# Predictions of a model fitted to DFT (not calculations)

1. Ca3Cu12Si4Ir3 (Cmcm): ML-r2SCAN predicted E$_{gap}$ 0.00 eV